Estimated by a model fitted to DFT

According to surrogate r²SCAN+rVV10, a PtCoO$_2$(0001)/Ta$_2$Ni(101) stack has a work of separation of 6.83 J m-2. At the surrogate r²SCAN+rVV10 level, a LaOS(110)/ThCu$_2$P$_2$(0001) stack shows a work of separation of 0.78 J m-2. According to surrogate r²SCAN+rVV10, Sc(0001)/TiSi$_2$(111) (C49 type) (remark: this method has passed no lab check, and failed one on pairs that react) has a work of separation of 3.44 J m-2. At the surrogate r²SCAN+rVV10 level, a Pd$_3$S(001)/ZrSi$_2$(021) stack shows a work of separation of 2.96 J m-2.